Within ML-DFT (r2SCAN), BaBN3 (C2/m) is found to have an ionic permittivity of 6.8. MoGe2F6 (C2/c) was studied in ML-r2SCAN+U+rVV10 and HSE06, where its ionic permittivity equals 5.0. Ti2PbO10P2 (P21/c) was studied in ML-r2SCAN+U and HSE06, where its ionic permittivity equals 15.5. SrCsPS4 (Pnma) was studied in ML-r2SCAN and r2SCAN+rVV10, where its ionic permittivity equals 4.05. Within ML-r2SCAN+U and HSE06, RuMgF6 (R-3) is found to have an ionic permittivity of 2.64. LaTaO4 (C2/m) was studied in ML-DFT (r2SCAN), where its ionic permittivity equals 18.7. Within ML-r2SCAN and r2SCAN+rVV10, Rb3HClF (P2) is found to have an ionic permittivity of 3.11. Within ML-PBEsol+U, CoCuCa3O6 (C2/c) is found to have an ionic permittivity of 9.2. Within ML-DFT (r2SCAN), BaS2O7 (barium pyrosulfate) (P-1) is found to have an ionic permittivity of 3.45. Within ML-r2SCAN and HSE06, AlFeCuAu2O5 (P-1) is found to have an ionic permittivity of 5.7. Within ML-DFT (r2SCAN), Nd12Cd3Ni3Ge4O32 (P-1) is found to have an ionic permittivity of 13.9. Within ML-r2SCAN and r2SCAN+rVV10, SrGa4Si2IF13 (P4/nmm) is found to have an ionic permittivity of 15.8.